Learned estimates of DFT results for possibly hypothetical materials:

Task: estimate the ML-r2SCAN+rVV10 result for ZnSnP2(110) on top of Y3Al5O12(110) (remark: this method failed a lab check).
Answer: work of separation 1.4 J/m²

Q: What does ML-DFT-r2SCAN give for the (20-1) facet of Al4SiO8 [#12]?
A: The ionization energy is 8.5 eV.

Task: estimate the ML-DFT-r2SCAN result for a largely disordered IrLu gate electrode on a-ZrO2 (remark: a learned potential made the glass; this method failed a lab check).
Answer: effective work function 3.6 eV

Q: What does an ML model of the study of adsorption in HSE06+D4 (starting from r2SCAN's structures) give for the (100) facet of CaCo2Sb2O8 [#36]?
A: The adsorption energy of F by HSE06+D4 is 0.1 eV.